Calculated results with some random noise added

| formula | symmetry | case | theory | association energy for Ca_{Hf}⁻² + Ti_{Hf}⁰ → (Ca_{Hf}-Ti_{Hf})⁻² (positive = bound) [eV] |
|---|---|---|---|---|
| monoclinic HfO2 | P21/c | Ca on Hf's site next to Ti on Hf's site | approximate HSE06 | 0.89 |